Surrogate-model predictions

AlN (aluminum nitride), Na–C complex (Na_Al–C_N)
functional: ML-predicted HSE
binding energy (positive if they attract) (between neutral defects): 1.21 eV

Si (silicon), N–In complex (N_i–In_Si)
functional: ML-predicted HSE
binding energy (positive if they attract) (In_Si(-1) + N_i(+1) → In_Si–N_i(0)): 1.09 eV

GaAs (gallium arsenide), Mn–Zr complex (Mn_i–Zr_Ga)
functional: surrogate HSE
binding energy (positive if they attract) (Zr_Ga(+1) + Mn_i(+1) → Zr_Ga–Mn_i(+2)): -0.06 eV

baddeleyite-type hafnium oxide, Co–Si complex (Co_i–Si_Hf)
functional: ML-predicted HSE
binding energy (positive if they attract) (Si_Hf(-1) + Co_i(0) → Si_Hf–Co_i(-1)): 1.38 eV

wurtzite ZnO in P63mc, Lu on Zn's site next to interstitial Co
functional: estimated HSE
binding energy (positive if they attract) (Fermi level at the conduction band's bottom): -0.51 eV

monoclinic ZrO2 in P21/c, Cd on Zr's site next to Cl on O's site
functional: ML-HSE
binding energy (positive if they attract) (Fermi level at the conduction band's bottom): 1 eV

GaN (gallium nitride), La–C complex (La_Ga–C_Ga)
functional: estimated HSE
binding energy (positive if they attract) (C_Ga(+1) + La_Ga(0) + e⁻ → C_Ga–La_Ga(0)): 1.04 eV

β-gallium oxide in C2/m, #12, Na–W complex (Na_i–W_Ga)
functional: ML-estimated HSE
binding energy (positive if they attract) (W_Ga(+3) + Na_i(+1) → W_Ga–Na_i(+4)): -1.07 eV

beta-silicon nitride in P63/m, #176, vacancy–Hf complex (V_Si–Hf_Si)
functional: estimated HSE
binding energy (positive if they attract) (Hf_Si(0) + v_Si(0) + h⁺ → Hf_Si–v_Si(+1)): 1.46 eV

4H-silicon carbide, Ti–Te complex (Ti_Si–Te_Si)
functional: estimated HSE
binding energy (positive if they attract) (Te_Si(0) + Ti_Si(-1) → Te_Si–Ti_Si(-1)): 0.5 eV

2H-molybdenum disulfide, H–Sb complex (H_i–Sb_Mo)
functional: ML-HSE
binding energy (positive if they attract) (Fermi level at the conduction band's bottom): -0.03 eV

sapphire (alumina), La–Fe complex (La_Al–Fe_Al)
functional: estimated HSE
binding energy (positive if they attract) (Fermi level at the valence band's top): -0.5 eV

GaP (gallium phosphide), Nb–Ca complex (Nb_Ga–Ca_Ga)
functional: ML-HSE
binding energy (positive if they attract) (Ca_Ga(-1) + Nb_Ga(+2) → Ca_Ga–Nb_Ga(+1)): 0.78 eV

alpha-quartz silica, Y–Ga complex (Y_Si–Ga_Si)
functional: surrogate HSE
binding energy (positive if they attract) (Ga_Si(-1) + Y_Si(-1) → Ga_Si–Y_Si(-2)): -1.15 eV

2H-tungsten diselenide in P63/mmc, #194, H–La complex (H_i–La_W)
functional: ML-HSE
binding energy (positive if they attract) (between neutral defects): 1.69 eV

monoclinic InGaZnO4 (IGZO) in P2/m, #10, H–Si complex (H_i–Si_In), an ordered alloy
functional: ML-estimated HSE
binding energy (positive if they attract) (Si_In(+1) + H_i(+1) → Si_In–H_i(+2)): 0.15 eV

argutite (germanium dioxide), F–Cu complex (F_i–Cu_i)
functional: ML-predicted HSE
binding energy (positive if they attract) (Cu_i(+2) + F_i(0) → Cu_i–F_i(+2)): 0.75 eV

MgO (magnesium oxide), Fe–Be complex (Fe_Mg–Be_Mg)
functional: ML-HSE
binding energy (positive if they attract) (between neutral defects): 0.33 eV

alpha-calcium fluoride, W–S complex (W_Ca–S_F)
functional: ML-predicted HSE
binding energy (positive if they attract) (S_F(-1) + W_Ca(+2) → S_F–W_Ca(+1)): 2.72 eV

zinc-blende boron arsenide, P–O complex (P_As–O_As)
functional: ML-HSE
binding energy (positive if they attract) (between neutral defects): 0.26 eV

wurtzite beryllium oxide, Ta–C complex (Ta_Be–C_Be)
functional: ML-estimated HSE
binding energy (positive if they attract) (C_Be(+2) + Ta_Be(+1) → C_Be–Ta_Be(+3)): -0.58 eV

hexagonal boron nitride, Ba–B complex (Ba_B–B_N)
functional: ML-estimated HSE
binding energy (positive if they attract) (B_N(-1) + Ba_B(-1) → B_N–Ba_B(-2)): -0.22 eV

anatase (titanium dioxide), Sc–F complex (Sc_Ti–F_O)
functional: ML-estimated HSE
binding energy (positive if they attract) (F_O(+1) + Sc_Ti(-1) → F_O–Sc_Ti(0)): 0.16 eV

bixbyite indium oxide in Ia-3, #206, Sn–Si complex (Sn_In–Si_O)
functional: surrogate HSE
binding energy (positive if they attract) (Si_O(+6) + Sn_In(+1) → Si_O–Sn_In(+7)): -1.91 eV

sinoite (disilicon dinitride oxide), Sb–Mn complex (Sb_Si–Mn_Si)
functional: ML-HSE
binding energy (positive if they attract) (Fermi level at the conduction band's bottom): -1.24 eV

ZnTe (zinc telluride), In–Hf complex (In_Zn–Hf_Zn)
functional: ML-predicted HSE
binding energy (positive if they attract) (Hf_Zn(+2) + In_Zn(+1) → Hf_Zn–In_Zn(+3)): -0.52 eV

diamond (carbon), vacancy–Pt complex (V_C–Pt_C)
functional: ML-predicted HSE
binding energy (positive if they attract) (Pt_C(0) + v_C(0) → Pt_C–v_C(0)): 8.94 eV

GaSb (gallium antimonide), Be–Cl complex (Be_i–Cl_Sb)
functional: estimated HSE
binding energy (positive if they attract) (Fermi level at the valence band's top): 0.05 eV

zinc-blende SiGe in F-43m, Pd on Si's site next to interstitial O, an ordered alloy
functional: ML-estimated HSE
binding energy (positive if they attract) (between neutral defects): 0.36 eV

A-lanthanum oxide, Sr–C complex (Sr_La–C_O)
functional: ML-HSE
binding energy (positive if they attract) (Fermi level at the conduction band's bottom): -0.49 eV

sphalerite (zinc sulfide), Nb–As complex (Nb_Zn–As_Zn)
functional: surrogate HSE
binding energy (positive if they attract) (As_Zn(-1) + Nb_Zn(+1) → As_Zn–Nb_Zn(0)): 0.83 eV

alpha-tin monoxide, Li–Ga complex (Li_Sn–Ga_Sn)
functional: estimated HSE
binding energy (positive if they attract) (Fermi level at mid-gap): 0.11 eV